These calculated values have been blurred a little, so none is exact

Compound  Symmetry  Case  Functional  Remark  Result
bulk hexagonal BN  -  complex of Al substituting for B and C on the B site  approximate HSE06  some electrons of Al_B–C_B(-2) may be the host's own; the host may rearrange around Al_B–C_B(-2); some electrons of Al_B(-2) may be the host's own  binding energy (positive if they attract) (Al_B(-2) + C_B(0) → Al_B–C_B(-2)) 0.27 eV
polar orthorhombic HfO2  Pca21  Sr occupying one Hf site with Mg on the Hf sublattice as its nearest neighbour  approximate HSE06  the host may rearrange around Mg_Hf–Sr_Hf(0); the host may rearrange around Mg_Hf(0)  neutral-state association energy 1.58 eV
monoclinic ZrO2  -  Ge_Zr substitutional defect adjacent to substitutional Ca on the Zr site  approximate HSE06  -  reaction energy gain for Ca_Zr(-2) + Ge_Zr(-2) → Ca_Zr–Ge_Zr(-4) -0.34 eV
zinc-blende GaSb  F-43m  Te on Sb's site next to Zn on Ga's site  approximate HSE06  -  binding energy (positive if they attract) (Te_Sb(+1) + Zn_Ga(-1) → Te_Sb–Zn_Ga(0)) 0.26 eV
rutile SnO2  -  nearest-neighbor pair of a vacancy on the oxygen site and tantalum on the tin site  approximate HSE06  -  binding energy (Fermi level at the valence band's top) -0.66 eV
α-Al2O3  R-3c  nearest-neighbour configuration of a vacant Al site and C occupying one Al site  approximate HSE06  C_Al–v_Al(-4) may not be converged; v_Al can rearrange into a lower defect  complex binding energy, C_Al(-1) + v_Al(-3) → C_Al–v_Al(-4) -0.94 eV
wurtzite BeO  -  complex of substitutional B on the Be sublattice and a H atom at an interstitial site  approximate HSE06  B_Be–H_i(-4) may not be converged  transition level above valence band (-2/-4) 8.63 eV
β-Ga2O3  -  interstitially diffusing Cu [+1]  approximate r2SCAN  -  migration barrier (along [0 1 0]) 0.16 eV
La2O3  -  interstitial Na [+1], hexagonal  approximate r2SCAN  -  hopping barrier for long-range diffusion (within the (0 0 1) plane) 2.22 eV
wurtzite GaN  P63mc  C on N's site next to Sc on Ga's site  approximate HSE06  -  binding energy associated with C_N(0) + Sc_Ga(0) → C_N–Sc_Ga(0) 0.48 eV
wurtzite ZnO  -  single Si atom replacing Zn directly beside N at a site normally held by O  approximate HSE06  -  binding energy (positive if they attract) (Fermi level at the conduction band's bottom) 1.8 eV
YF3  -  C_i^-2, orthorhombic, unpaired electrons: 2  approximate r2SCAN  -  kinetic barrier to long-range diffusion (along [0 0 1]) 0.92 eV
HfZrO4  Pc  Ga on Hf's site next to Ga on Hf's site, an ordered alloy  approximate HSE06  the host may rearrange around Ga_Hf–Ga_Hf(0)  charge-neutral pair binding energy 1.47 eV
crystalline InGaZnO4, with Ga and Zn ordered in rows  -  Si on the Ga sublattice and the Si-on-Ga substitution side by side  approximate HSE06  -  binding energy of the neutral pair 0.01 eV
zinc-blende SiGe  -  P on the Ge sublattice and a vacant Si site on neighbouring sites, an ordered alloy  approximate HSE06  -  neutral binding energy 1.53 eV
zinc-blende InP  -  first-neighbour pair formed by a single Se atom replacing P and Sn substituting for In  approximate HSE06  -  binding energy (positive if they attract) (Se_P(+1) + Sn_In(+1) + e⁻ → Se_P–Sn_In(+1)) -0.31 eV
zinc-blende AlAs  F-43m  first-neighbour pair formed by one Be atom in place of a host Al atom and a vacancy on the As sublattice  approximate HSE06  the host may rearrange around Be_Al–v_As(-2)  binding energy with the Fermi level at the conduction band's bottom -0.57 eV
ZnTe  F-43m  nearest-neighbor pair of a Zn vacancy and substitutional Al on the Zn sublattice  approximate HSE06  -  binding energy evaluated at mid-gap 0.71 eV
Si-I  -  complex of Se on the Si site and Te at a Si site  approximate HSE06  -  binding energy (positive if they attract) (Se_Si(0) + Te_Si(0) → Se_Si–Te_Si(0)) 1.26 eV
MgO  Fm-3m  Au migration by the interstitial mechanism, rock-salt, charge +1  approximate HSE06  -  hopping barrier for long-range diffusion (in all three dimensions) 0.3 eV
4H-SiC  P63mc  Ge-on-Si substitution immediately neighbouring F at a site normally held by C  approximate HSE06  -  0/-1 ionization level above the VBM 3.28 eV
quartz (SiO2)  P3221  Al_Si substitutional defect and Ge substituting for Si on neighbouring sites  approximate HSE06  -  binding energy in the neutral charge state -0.42 eV
β-Si3N4  P63/m  1NN complex of an extra O atom between lattice sites with the Si monovacancy  approximate HSE06  v_Si–O_i(-4) may not be converged; v_Si–O_i can rearrange into a lower defect  transition level above valence band (-3/-4) 3.7 eV
HfSiO4  I41/amd  first-neighbour pair formed by an empty Hf lattice site and the H interstitial  approximate HSE06  v_Hf–H_i(-5) may not be converged; v_Hf(-4) may not be converged  energy released by the reaction v_Hf(-4) + H_i(-1) → v_Hf–H_i(-5) -0.57 eV
LiTaO3  R3c  migration of interstitial As, rhombohedral, charge +3  approximate r2SCAN  -  energy barrier for diffusion (excluding formation) (in all three dimensions) 3 eV
2H-WSe2  -  Nb_W-P_Se complex  approximate HSE06  -  neutral binding energy 0.11 eV
bixbyite In2O3  -  nearest-neighbour configuration of substitutional Mo on the In site and a single O interstitial  approximate HSE06  -  equilibrium binding energy at mid-gap 1.04 eV
rhombohedral LaAlO3  -  complex of a Ca_La substitution and Sr replacing a La atom  approximate HSE06  -  transition level below conduction band (-1/-2) 4.74 eV
anatase TiO2  I41/amd  Y_Ti-H_i pair  approximate HSE06  -  binding energy (positive if they attract) (Fermi level at the conduction band's bottom) 0.08 eV
molybdenite (MoS2)  P63/mmc  nearest-neighbour configuration of C substituting for S and a vacancy left by a missing S atom  approximate HSE06  -  binding energy, neutral complex from neutral partners 0.99 eV
wurtzite AlN  P63mc  Zn_Al substitutional defect next to Zr on the Al sublattice  approximate HSE06  -  reaction energy gain for Zn_Al(0) + Zr_Al(+1) → Zn_Al–Zr_Al(+1) 0.56 eV